Task: estimate the ML-r2SCAN+rVV10 result for CdZnTe2 (112) [zincblende (110)] on top of RuAl (100) (remark: this method failed a lab check).
Answer: work per unit area to separate the interface into two free surfaces 2.85 J m⁻²

Q: What does ML-r2SCAN+rVV10 with HSE06 band edges give for a film of hexagonal MoS2 (0001) on YF3 (010)?
A: The valence band discontinuity ΔEv (positive if higher in MoS2) is 5.07 eV.

Q: What does ML-r2SCAN+rVV10 give for non-crystalline H43Zr57 (1.691 g/cm3) (remark: a learned potential made the glass)?
A: The elastic modulus (E) is 79 GPa.

Task: estimate the ML-r2SCAN result for InP (110) with a TiPt3 overlayer.
Answer: interfacial energy γ 0.68 J m⁻²